{"formula": "Al8 C1 N6 O1", "sg": "Pmn21, No. 31", "xc": "ML-r2SCAN and r2SCAN+rVV10", "static dielectric constant": 8.2}
{"formula": "Sc2SeO6", "sg": "P42/mnm", "xc": "ML-r2SCAN, with HSE06's ε∞", "static dielectric constant": 17.4}
{"formula": "nickel selenite", "sg": "Pnma, No. 62", "xc": "ML-r2SCAN and r2SCAN+rVV10", "static dielectric constant": 10.3}
{"formula": "K2MgMo2O8·2H2O", "sg": "P-1", "xc": "ML-DFT-HSE06", "static dielectric constant": 6.6}